Estimated by a model fitted to DFT

ML-estimated HSE06 gives the V_Hf-Cu_i pair in monoclinic HfO2 (space group P21/c) (remark: shallow levels aren't counted) a +1/-1 level, VBM-referenced of 1.42 eV. estimated HSE06 gives As on O's site next to Nb on Si's site in α-quartz SiO2 (remark: shallow levels aren't counted) a E(0/-1) − E_VBM of 6 eV. ML-HSE06 gives the P_O-Ti_Al pair in α-Al2O3 (space group R-3c) (remark: shallow levels aren't counted) a +2/+1 charge-state transition energy above the VBM of 2.22 eV. estimated HSE06 gives the Te_Si-Mn_i complex in diamond cubic Si (remark: shallow levels aren't counted) a +1/0 thermodynamic level (from VBM) of 1.13 eV. ML-predicted HSE06 gives the nearest-neighbour pair of the Si vacancy and a single Ta atom replacing Si in 3C-SiC (remark: shallow levels aren't counted) a E(0/-1) − E_VBM of 1.84 eV. ML-predicted HSE06 gives Cd on Ga's site next to Zr on Ga's site in β-Ga2O3 (space group C2/m) (remark: shallow levels aren't counted) a position of the +1/0 level above the VBM of 0.56 eV. ML-predicted HSE06 predicts that a nearest-neighbor pair of a hydrogen interstitial and lutetium substituting for gallium in wurtzite GaN (remark: shallow levels aren't counted) has a +1/-1 ionization level above the VBM of 2.8 eV. ML-HSE06 predicts that Sc on Al's site next to Sn on Al's site in wurtzite AlN (remark: shallow levels aren't counted) has a ε(+1/-1) referenced to the valence band edge of 4.36 eV.